CaSnCoP2 (space group I-4m2, tetragonal)
functional: ML-r2SCAN
sound velocity v_T (shear mode): 2.74 km/s

Ag2Au6In (space group C2/m, monoclinic)
functional: ML-r2SCAN
sound velocity v_T (shear mode): 1.21 km/s

beta-cadmium uranate
functional: ML-r2SCAN
sound velocity v_T (shear mode): 2.35 km/s

Hg2As3P (space group Pm)
functional: ML-r2SCAN
sound velocity v_T (shear mode): 1.63 km/s

Mn3Ni7P2 (space group I4/mmm)
functional: ML-r2SCAN
sound velocity v_T (shear mode): 3.27 km/s

Mg2LaGeN (space group P4/mmm, tetragonal)
functional: ML-r2SCAN
sound velocity v_T (shear mode): 3.65 km/s

Mg5Ge (space group Amm2, orthorhombic)
functional: ML-r2SCAN
sound velocity v_T (shear mode): 2.61 km/s

Y5Ir2Ga (space group I4/mcm, tetragonal)
functional: ML-r2SCAN
sound velocity v_T (shear mode): 1.74 km/s

NiTi2N2 (space group I4/mmm, tetragonal)
functional: ML-r2SCAN
sound velocity v_T (shear mode): 5.05 km/s

Ba6Ca2Pt (space group Fmmm, orthorhombic)
functional: ML-r2SCAN+rVV10
sound velocity v_T (shear mode): 1.30 km/s

LaP7 (space group Fm-3m, cubic)
functional: ML-r2SCAN
sound velocity v_T (shear mode): 3.12 km/s

Si7GeN8O4 (space group P1)
functional: ML-r2SCAN
sound velocity v_T (shear mode): 5.27 km/s